Within ML-DFT-HSE06, LiInNb$_{3}$Cl$_{9}$ in #2 is found to have an estimated electronic band gap of 1.52 eV.